Estimates from a network trained on simulations for real and hypothetical materials

[ML-r2SCAN meta-GGA] Mg2AgPd7Pt2 (P2/m): plasma frequency = 4.37 eV
[ML-r2SCAN meta-GGA] Y4PdAg2Al (Cmm2): plasma frequency = 2.95 eV
[ML-r2SCAN meta-GGA] Mg3Pd2Ag2 (Cmcm): plasma frequency = 6.36 eV
[ML-r2SCAN meta-GGA] Cu6ZnAl (Fm-3m): plasma frequency = 8.44 eV
[ML-r2SCAN meta-GGA] Mg4Ti2Fe2Ge (I4/m): plasma frequency = 2.48 eV
[ML-r2SCAN meta-GGA] Zr3Sc7Ti2Ga3N6 (P63mc): plasma frequency = 2.23 eV
[ML-r2SCAN meta-GGA] SbNi2PdN (P4/mmm): plasma frequency = 4.47 eV
[ML-r2SCAN meta-GGA] Ba3LaGa4 (P4/mmm): plasma frequency = 3.71 eV